Estimated by a model fitted to DFT

[surrogate r2SCAN+rVV10] fcc Rh(111) covered by hexagonal La(0001): work of separation = 4.32 J/m²
[surrogate r2SCAN+rVV10] rutile IrO2(101) covered by CsCl-type TmTl(110): work of separation = 3.78 J/m²